amorphous Si76B20Ge4 oxide
functional: ML-DFT-r2SCAN
remark: a learned potential made the glass
static dielectric constant: 3.7

La6Sb2As3Se [C2/m, No. 12]
functional: ML-r2SCAN+rVV10
estimated band gap: 0.0 eV

Sb2Se3(100) (Pnma)/SrTiO3(110) (Pm-3m) stack
functional: ML-r2SCAN+rVV10 with HSE06 band edges
valence offset (film less substrate): 1.5 eV

ScVBi2O4F4 [Fdd2, No. 43], at 300 K
functional: ML-DFT-r2SCAN
isotopically pure lattice thermal conductivity: 1.9 W/(m K)

Zr16Ti3NbTl4C12(151) surface [Cmmm, No. 65]
functional: ML-DFT-r2SCAN
surface energy: 1.9 J/m²

magnesium metasilicate(010) surface [Cmme, No. 67]
functional: an ML model of the study of adsorption in HSE06+D4 (starting from r2SCAN's structures)
adsorption energy of OH by HSE06+D4: 1.8 eV

Ca(O2)F3 [P-1, No. 2]
functional: ML-r2SCAN+rVV10
hole mass: 13 m_e

calcium metavanadate [C2/m, No. 12], calcium-site lithium (Li(Ca)), in the growth that favours it most
functional: ML-r2SCAN with HSE06 band edges
remark: further charges may be stable
formation energy with Fermi level in mid gap: 1.0 eV

ZnLa in contact with amorphous Al2O3
functional: ML-DFT-r2SCAN
remark: a learned potential made the glass
unrelaxed work of separation: 2.7 J/m²

K(AsF6)F(011) surface [Pnma, No. 62]
functional: ML-r2SCAN+rVV10
ionization potential: 9.8 eV

CuTi2SbO6 [P31m]
functional: ML-r2SCAN+rVV10
mean lattice thermal conductivity with one isotope of each element at 300 K by the Boltzmann equation in r2SCAN: 2.8 W/(m K)

phosphorus magnesium oxide glass (P0.74Mg0.26O2.11)
functional: ML-r2SCAN+rVV10
remark: a learned potential made the glass
density: 2.6 g/cm³

Si31Zn4.2O61.5N3.2 glass
functional: ML-r2SCAN with HSE06's shift
remark: a learned potential made the glass; this method failed a lab check
estimated Tauc gap: 5.6 eV

CaY2Ga9 [R-3m, No. 166]
functional: ML-DFT-r2SCAN
shear modulus: 26 GPa

Ca3Cd3Sn6BPt4(0001) surface [P-3m1, No. 164]
functional: ML-DFT-r2SCAN
surface energy: 0.6 J/m²

Al15WO24 [R32], (10-14) surface
functional: ML-DFT-r2SCAN
surface energy: 1.9 J/m²

CeY5TaN8 [Immm, No. 71]
functional: ML-DFT-r2SCAN
electronic permittivity by r2SCAN: 10

Ni2B(101) (I4/mcm) on an Al2O3(11-23) (R-3c) substrate, fit 2
functional: ML-r2SCAN+rVV10
remark: this method failed a lab check
work of separation: 1.9 J/m²

Nb impurity in Ti at T = 450 K
functional: ML-DFT-r2SCAN
free energy of segregation to grain boundaries: -0.3 eV

CuInMo2O8 [C2/c, No. 15], at 300 K
functional: ML-DFT-r2SCAN
isotopically pure lattice thermal conductivity: 3 W/(m K)

MgMnSnO4(103) surface [Imma, No. 74]
functional: ML-r2SCAN+U
ionization potential: 4.7 eV

dipotassium hexafluororhenate [P-3m1, No. 164]
functional: ML-DFT-r2SCAN
mean electron mass: 25 electron masses

indium monoantimonide [F-43m, No. 216], indium diffusing interstitially, ion charge: 3, path: the easiest
functional: ML-r2SCAN on a learned potential's paths
migration barrier: 0.7 eV

non-crystalline Co-Zr-B (23 at.% Zr and 21 at.% B, balance Co)
functional: ML-DFT-r2SCAN
remark: a learned potential made the glass; the modulus is about 15% above a fully relaxed glass's
Young's modulus: 153 GPa

Rb2Te(111) (Fm-3m) on a Bi2Te3(0001) (R-3m) substrate
functional: ML-r2SCAN+rVV10
remark: this method failed a lab check
work of separation: 0.2 J/m²

ZrAsSe [P4/nmm, No. 129], neutral selenium vacancy defect (v(Se)), Se-rich
functional: ML-DFT-r2SCAN
defect formation energy: 2.7 eV

LaPdIr4 [P-6m2]
functional: ML-DFT-r2SCAN
plasma frequency: 4.3 eV

titanium aluminum silicon oxide glass (Ti0.47Al0.46Si0.07O1.77)
functional: ML-DFT-r2SCAN
remark: a learned potential made the glass
estimated gap with tail states: 3.0 eV

Sn-W-Ca-In-O glass (cation ratio Sn:W:Ca:In = 78:10:7:5)
functional: ML-r2SCAN+rVV10
remark: a learned potential made the glass
formation energy: -1.9 eV/atom

MgRh2S4 [Fd-3m, No. 227], at 300 K
functional: ML-DFT-r2SCAN
isotopically pure lattice thermal conductivity: 24 W/(m K)

NiSb2(101) (Pnnm) on LaOS(110) (Cmce)
functional: ML-r2SCAN+rVV10 with HSE06 band edges
remark: this method failed a lab check
electron barrier: 2.2 eV

Sr3ZnNi2W2O12 [P1, No. 1]
functional: ML-r2SCAN+U
remark: without LO-TO splitting
top optical phonon: 858 cm⁻¹